crystal  space group  theory  resistivity–mean free path product (ρλ) [×10⁻¹⁶ Ω m²]
Sc5Ga6Fe2Pd10Au4  Pnma  ML-r2SCAN meta-GGA  24.2
SrCuZn6  P4/mmm  ML-r2SCAN meta-GGA  10.9
V₅Ru₂Pd  I4/mmm, tetragonal  ML-r2SCAN meta-GGA  10.6
La₂Al₄GeAs₃  P4̄m2, tetragonal  ML-r2SCAN meta-GGA  19.0
Fe₆Ni₂₄Ge₂Mo₆Os  P3, trigonal  ML-r2SCAN meta-GGA  23.2
Ta3Mg3PtSi2  P-62m  ML-r2SCAN meta-GGA  24.7
Y2CoCa6  P-3m1  ML-r2SCAN meta-GGA  34.7
La₅GeS₂O₂  I4/mmm, tetragonal  ML-r²SCAN+rVV10  24.0
HfCu₃  Fm3̄m, cubic  ML-r2SCAN meta-GGA  10.0
Ca₅Zr₅Be₂Fe₁₂  Pmn2₁, orthorhombic  ML-r2SCAN meta-GGA  35.5
La₂SnAl₂  Pmmm, orthorhombic  ML-r2SCAN meta-GGA  27.9
SrFSn  P6̄2m, hexagonal  ML-r2SCAN meta-GGA  36.4